{"compound": "monoclinic LaAsSe₃", "space_group": "P2₁/m, #11", "system": "at 300 kelvin", "method": "ML-r2SCAN+rVV10", "isotopically pure κph [W/m-K]": 1.07}
{"compound": "LaPb₃ on a CdTe(001) substrate", "method": "ML-r2SCAN meta-GGA", "interfacial energy σ [J/m2]": -0.48}
{"compound": "tetragonal intermetallic CrPt₆Sn", "space_group": "P4/mmm, #123", "method": "ML-r2SCAN meta-GGA", "ΔEf [eV/atom]": -0.34}
{"compound": "cubic Ag₃AsS₄", "space_group": "P4̄3n, #218", "method": "ML-r2SCAN meta-GGA", "conduction-band effective mass [m_0]": 0.193}
{"compound": "Gd6Mo2SeO18", "space_group": "Pmn21", "method": "ML-r2SCAN and r2SCAN+rVV10", "static dielectric constant ε0": 14.7}
{"compound": "Y6Ge2Sb2S", "space_group": "C2/m", "method": "ML-r2SCAN meta-GGA", "predicted band gap [eV]": 0.00}
{"compound": "fluorite ThO₂(110)/orthorhombic RuGa₂(010) heterostructure", "method": "ML-r2SCAN+rVV10 with HSE06 band edges", "band offset VBM(ThO₂) − VBM(RuGa₂) [eV]": -3.77}
{"compound": "Zr2Rh on β-Ga2O3(100)", "method": "ML-r2SCAN with HSE06 band edges", "remark": "this method failed a lab check", "n-type Schottky barrier height [eV]": 0.12}